Estimates from a network trained on simulations for possibly hypothetical materials

With ML-hybrid DFT (HSE06), we obtain for the (01-11) surface of FrK2Sc(AsO4)2 (P-3m1) (from the bulk band edges) an E_vac − E_VBM of 6.4 eV.